# ML estimates (not calculations)

Q: What does ML-r2SCAN+rVV10 give for YBi2C2 (Pm-3n)?
A: The elastic constant C44 is 4.5 GPa.

Q: What does ML-r2SCAN+rVV10 and r2SCAN give for CdCu4Sn2HgTe8 (Aem2)?
A: The highest piezoelectric d constant for shear deformation is 2.99 pC/N.

Q: What does ML-DFT-r2SCAN give for NiPtGa (Pnma)?
A: The density of states at the Fermi level is 0.492 per eV per atom.

Task: estimate the ML-DFT-r2SCAN result for RhPt6Ge (Fmmm).
Answer: minimum unscreened plasma frequency 3.74 eV